# Machine-learning estimates for real and hypothetical materials

When substitutional nitrogen on the oxygen site in tetragonal scandium vanadate (I4_1/a, #88) (in the growth that favours it most) is calculated with ML-r2SCAN with HSE06 band edges (remark: further charges may be stable), the defect formation energy E^f for a mid-gap Fermi level is 3.28 eV. When the calcium vacancy in orthorhombic Ga2Ca2O5 (Ima2, #46) (in the growth that favours it most) is calculated with ML-r2SCAN with HSE06 band edges (remark: further charges may be stable), the defect formation energy E^f for a mid-gap Fermi level is 1.62 eV. When substitutional gallium on the tin site in tetragonal tin dioxide (P4_2/mnm, #136) is calculated with an ML model of the study of a defect (r2SCAN, against HSE06's band edges) (remark: further charges may be stable), the defect formation energy at mid-gap under the most favorable growth conditions is 1.67 eV. We ran ML-r2SCAN with HSE06 band edges on hydrogen at an interstitial site in monoclinic strontium dialuminate (C2/c, #15) (in the growth that favours it most) (remark: further charges may be stable) and found that its defect formation energy E^f for a mid-gap Fermi level is 1.13 eV.